Machine-learning estimates, not calculations

When NbIr₃ (100) [Pm-3m]/Ba₃GeO (010) [Pnma] is calculated with surrogate r2SCAN+rVV10 (remark: this method failed a lab check: work of separation), the interface separation energy is 1.7 J m-2.
When Au (110) [Fm-3m]/Sr₂TiO₄ (110) [I4/mmm] is calculated with surrogate r2SCAN+rVV10 (remark: this method failed a lab check: work of separation), the interface separation energy is 0.8 J m-2.
When Re (0001) on a ruthenium diboride-structured RuB₂ (110) substrate is calculated with surrogate r2SCAN+rVV10 (remark: this method has passed no lab check, and failed one on pairs that react), the work of interfacial separation per unit area is 5 J m-2.
We ran surrogate r2SCAN+rVV10 on Cr (110) [Im-3m]/ZrRu (110) [Pm-3m] and found that its interface separation energy is 4.2 J m-2.
We ran surrogate r2SCAN+rVV10 on ScPt (110) [Pm-3m]/V₃Ge (110) [Pm-3n] and found that its interface separation energy is 3.8 J m-2.
We ran surrogate r2SCAN+rVV10 on Pm-3m HfIr3(110) on Pnnm CrB4(100) and found that its interface separation energy is 5.4 J m-2.
We ran surrogate r2SCAN+rVV10 on Cr₂AlC (0001) [P6₃/mmc]/MgAg (100) [Pm-3m] and found that its interface separation energy is 2.9 J m-2.
When Pt (111) [Fm-3m]/CoSn₂ (110) [I4/mcm] is calculated with surrogate r2SCAN+rVV10, the interface separation energy is 3.1 J m-2.
We ran surrogate r2SCAN+rVV10 on KNdS₂ (0001) [R-3m]/BeTe (111)B [F-43m] and found that its interface separation energy is 0.5 J m-2.
When P42/nmc ZrO2(101) on R-3m RbHoSe2(0001) is calculated with surrogate r2SCAN+rVV10, the interface separation energy is 0.2 J m-2.
When PdHg (101) [P4/mmm]/TiAl₃ (001) [I4/mmm] is calculated with surrogate r2SCAN+rVV10, the interface separation energy is 2.9 J m-2.
We ran surrogate r2SCAN+rVV10 on ScPt (111) [Pm-3m]/ZrTe₂ (0001) [P-3m1] and found that its interface separation energy is 1.3 J m-2.
When Cmce CoGe2(111) on P63mc AlN(10-10) is calculated with surrogate r2SCAN+rVV10 (remark: this method failed a lab check: work of separation), the interface separation energy is 1.6 J m-2.
When C2221 Y3TaO7(010) on Fdd2 Ag2O3(010) is calculated with surrogate r2SCAN+rVV10, the interface separation energy is 1.5 J m-2.
When Hf (0001) on a M′-fergusonite-structured YTaO₄ (010) substrate is calculated with surrogate r2SCAN+rVV10 (remark: this method failed a lab check: a work of adhesion's change between two substrates), the work of interfacial separation per unit area is 1.7 J m-2.
We ran surrogate r2SCAN+rVV10 on CuBr (111)A [F-43m]/CaMg₂Bi₂ (0001) [P-3m1] and found that its interface separation energy is 0.8 J m-2.
When Ti₂InN (0001) [P6₃/mmc]/NbSb₂ (10-1) [C2/m] is calculated with surrogate r2SCAN+rVV10, the interface separation energy is 2.8 J m-2.
When MoO₂ (001) [P4₂/mnm]/BaNiO₃ (11-20) [P6₃/mmc] is calculated with surrogate r2SCAN+rVV10 (remark: this method failed a lab check: work of separation), the interface separation energy is 2 J m-2.
We ran surrogate r2SCAN+rVV10 on MoP₂ (010) [Cmc2₁]/TaGe₂ (10-11) [P6₂22] and found that its interface separation energy is 1.9 J m-2.
We ran surrogate r2SCAN+rVV10 on Rb₂O (100) [Fm-3m]/NiF₂ (100) [P4₂/mnm] and found that its interface separation energy is 0.4 J m-2.
When YIr₂ (100) [Fd-3m]/Nb₄AlC₃ (0001) [P6₃/mmc] is calculated with surrogate r2SCAN+rVV10, the interface separation energy is 4.5 J m-2.
We ran surrogate r2SCAN+rVV10 on Al (111) [Fm-3m]/BAs (111)A [F-43m] (remark: this method failed a lab check: work of separation) and found that its interface separation energy is 1.8 J m-2.
We ran surrogate r2SCAN+rVV10 on P63/mmc MnSb(10-10) on P6/mmm HfB2(0001) and found that its interface separation energy is 3 J m-2.
We ran surrogate r2SCAN+rVV10 on P63mc ZnO(11-20) on Fm-3m HoN(100) and found that its interface separation energy is 1.5 J m-2.
When Fm-3m VH2(110) on I-42d ZnGeAs2(101) is calculated with surrogate r2SCAN+rVV10 (remark: this method failed a lab check: work of separation), the interface separation energy is 1.2 J m-2.
When Cu₂ZnGeTe₄ (001) [I-4]/RuSe₂ (100) [Pa-3] is calculated with surrogate r2SCAN+rVV10, the interface separation energy is 1.2 J m-2.
When PbS (110) [Fm-3m]/Rb₂SnCl₆ (110) [Fm-3m] is calculated with surrogate r2SCAN+rVV10, the interface separation energy is 0.2 J m-2.
We ran surrogate r2SCAN+rVV10 on BaSnF₆ (11-20) [R-3]/CsAu (110) [Pm-3m] and found that its interface separation energy is 0.4 J m-2.
When Pmmn Ag3Sn(021) on I4/m Nb5Te4(110) is calculated with surrogate r2SCAN+rVV10, the interface separation energy is 0.9 J m-2.
When Fm-3m Cu(100) on Pm-3m CsPbBr3(110) is calculated with surrogate r2SCAN+rVV10 (remark: this method failed a lab check: work of separation), the interface separation energy is 0.7 J m-2.
We ran surrogate r2SCAN+rVV10 on CaMgC₂O₆ (10-11) [R-3]/Ga₂O₃ (01-12) [R-3c] and found that its interface separation energy is 1 J m-2.
We ran surrogate r2SCAN+rVV10 on Pa (110) [I4/mmm]/Be₂C (111) [Fm-3m] (remark: this method failed a lab check: work of separation) and found that its interface separation energy is 2.5 J m-2.